ML estimates

[ML-r2SCAN] cubic Zr₃WO in Pm-3m, cubic: G-modulus = 76 GPa